K₃Bi₂InS₆ (potassium bismuth indium sulfide) [P1] by ML-r2SCAN+rVV10 -> hole effective mass 1.4 m_e
Ca₃Ga₂Si₃O₁₂ garnet by ML-DFT-r2SCAN -> hole effective mass 7 m_e
SrAsO₄ [C2/c] by ML-r2SCAN+U -> hole effective mass 6 m_e
lithium calcium silicate [I4̄2m] by ML-DFT-r2SCAN -> hole effective mass 2.7 m_e
ZnCr2Se2S2 [F-43m] by ML-DFT-r2SCAN -> hole effective mass 1.8 m_e
Nd₃O₃(AsO₄) [Cc] by ML-DFT-r2SCAN -> hole effective mass 5 m_e
magnesium selenide [P4/nmm] by ML-r2SCAN+rVV10 -> hole effective mass 0.9 m_e
Cs₃Rb₃Sc₂S₆ (cesium rubidium scandium sulfide) [C2/m] by ML-r2SCAN+rVV10 -> hole effective mass 5 m_e
CaYScTe₂Se₂ [R3] by ML-r2SCAN+rVV10 -> hole effective mass 0.5 m_e
PbSn₇S₈ (lead tin sulfide) [R3] by ML-r2SCAN+rVV10 -> hole effective mass 0.6 m_e
La₈Cu₇O₁₉ (lanthanum copper oxide) [P1̄] by ML-r2SCAN+U -> hole effective mass 1.8 m_e
Ba2STe [P4/nmm] by ML-r2SCAN+rVV10 -> hole effective mass 0.9 m_e